{"compound": "RuAl(110) on NaTaO3(010) (orthorhombic perovskite structure)", "method": "ML-r²SCAN+rVV10", "remark": "this method failed a lab check", "interface separation energy [J/m2]": 0.69}
{"compound": "bixbyite-structured yttrium oxide (110)–antimony(0001) interface", "method": "ML-r²SCAN+rVV10", "remark": "this method failed a lab check", "interface separation energy [J/m2]": 0.46}
{"compound": "Ag(001) on Ti-ended TiB2(0001) (aluminium diboride structure)", "method": "ML-r²SCAN+rVV10", "remark": "this method failed a lab check", "interface separation energy [J/m2]": 3.33}
{"compound": "ThH2-structured diplatinum silicide (101)–silver(001) interface", "method": "ML-r²SCAN+rVV10", "remark": "this method failed a lab check", "interface separation energy [J/m2]": 2.27}
{"compound": "rhenium trioxide-structured rhenium trioxide (110)–gold(001) interface", "method": "ML-r²SCAN+rVV10", "remark": "this method failed a lab check", "interface separation energy [J/m2]": 0.49}
{"compound": "α-MoB-structured tungsten monoboride (112)–platinum(001) interface", "method": "ML-r²SCAN+rVV10", "remark": "this method failed a lab check", "interface separation energy [J/m2]": 4.66}
{"compound": "FeB-structured zirconium monosilicide (210)–CuPd(110) interface", "method": "ML-r²SCAN+rVV10", "remark": "this method failed a lab check", "interface separation energy [J/m2]": 3.56}
{"compound": "RuAl(110) on VN(110) (rock salt structure)", "method": "ML-r²SCAN+rVV10", "remark": "this method failed a lab check", "interface separation energy [J/m2]": 3.77}
{"compound": "orthorhombic perovskite-structured sodium tantalate (001)–rhodium(111) interface", "method": "ML-r²SCAN+rVV10", "remark": "this method failed a lab check", "interface separation energy [J/m2]": 1.16}
{"compound": "B-terminated aluminium diboride-structured hafnium diboride (0001)–rhenium(0001) interface", "method": "ML-r²SCAN+rVV10", "remark": "this method failed a lab check", "interface separation energy [J/m2]": 5.61}
{"compound": "TiN(001) on WSi2(110) (molybdenum disilicide structure)", "method": "ML-r²SCAN+rVV10", "remark": "this method failed a lab check", "interface separation energy [J/m2]": 2.14}
{"compound": "rock salt-structured zirconium carbide (001)–platinum(111) interface", "method": "ML-r²SCAN+rVV10", "remark": "this method failed a lab check", "interface separation energy [J/m2]": 3.45}
{"compound": "fluorite-structured thorium dioxide (110)–thallium(0001) interface", "method": "ML-r²SCAN+rVV10", "remark": "this method failed a lab check", "interface separation energy [J/m2]": 0.66}
{"compound": "B-type pentoxide-structured tantalum pentoxide (111)–nickel(001) interface", "method": "ML-r²SCAN+rVV10", "remark": "this method failed a lab check", "interface separation energy [J/m2]": 1.49}
{"compound": "X1 oxyorthosilicate-structured lanthanum oxyorthosilicate (100)–Pt₃Sn(111) interface", "method": "ML-r²SCAN+rVV10", "remark": "this method failed a lab check", "interface separation energy [J/m2]": 1.08}
{"compound": "Na(110) on N-ended MoN(11−20) (δ-MoN structure)", "method": "ML-r²SCAN+rVV10", "remark": "this method failed a lab check", "interface separation energy [J/m2]": 1.15}
{"compound": "C40-structured tantalum disilicide (0001)–iron(110) interface", "method": "ML-r²SCAN+rVV10", "remark": "this method failed a lab check", "interface separation energy [J/m2]": 4.77}
{"compound": "Ti-terminated 211 MAX-structured Ti₂SC(0001)–lanthanum(001) interface", "method": "ML-r²SCAN+rVV10", "remark": "this method failed a lab check", "interface separation energy [J/m2]": 2.64}
{"compound": "carbon(001) (diamond type)–palladium(001) interface", "method": "ML-r²SCAN+rVV10", "remark": "this method failed a lab check", "interface separation energy [J/m2]": 3.62}
{"compound": "CoAl(110) on Pd2Si(10−11) (Fe2P structure)", "method": "ML-r²SCAN+rVV10", "remark": "this method failed a lab check", "interface separation energy [J/m2]": 2.97}
{"compound": "ThH2-structured diplatinum silicide (101)–tantalum(110) interface", "method": "ML-r²SCAN+rVV10", "remark": "this method failed a lab check", "interface separation energy [J/m2]": 4.08}
{"compound": "FeB-structured zirconium monosilicide (111)–titanium aluminide (101) interface", "method": "ML-r²SCAN+rVV10", "remark": "this method failed a lab check", "interface separation energy [J/m2]": 3.08}
{"compound": "orthorhombic perovskite-structured lanthanum scandate (100)–aluminum(111) interface", "method": "ML-r²SCAN+rVV10", "remark": "this method failed a lab check", "interface separation energy [J/m2]": 1.28}
{"compound": "Fe2P-structured palladium silicide (112̄1)–zinc(0001) interface", "method": "ML-r²SCAN+rVV10", "remark": "this method failed a lab check", "interface separation energy [J/m2]": 1.98}